Calculated results with some random noise added

Task: estimate the approximate r2SCAN result for diffusing W interstitials carrying total charge +2 in Si2N2O [Cmc21] (orthorhombic, unpaired electrons: 2) (remark: If the spin changes on the way, to 4 unpaired electrons, the barrier in r2SCAN could be as low as 0.76 eV; If the spin changes on the way, to 4 unpaired electrons, the barrier in HSE06 could be as low as 0.77 eV).
Answer: migration barrier (along [0 0 1]) 0.75 eV

Task: estimate the approximate r2SCAN result for C(O) diffusing via V(O) with charge -2 in HfO2 [Pca21] (polar orthorhombic).
Answer: migration barrier (along [0 0 1]) 3.19 eV